# A fitted model's guesses for known or invented materials (not simulated directly)

crystal & space group & system & functional & remark & result \\
\hline
Hg3CdS4 & I-42m & Li on Hg's site, in the growth that favours it most & ML-r2SCAN+rVV10 with HSE06 band edges & further charges may be stable & midgap formation energy 0.40 eV \\
MnCoGe3Te4O4 & P1 & - & ML-r2SCAN meta-GGA & - & plasma frequency 1.84 eV \\
orthorhombic barium yttrium tin selenide BaY$_{2}$SnSe$_{6}$ & Ima2, no. 46 & potassium at the barium position (K$_{\mathrm{Ba}}$) & an ML model of the study of a defect (r2SCAN+rVV10, against HSE06's band edges, with one trapped carrier's self-interaction removed) & further charges may be stable & E$_{form}$ (mid-gap Fermi level, growth conditions favoring the defect) 0.21 eV \\
LaSi on amorphous SiO2 & - & - & ML-r2SCAN meta-GGA & a learned potential made the glass & unrelaxed interfacial separation energy per unit area 2.03 J m⁻² \\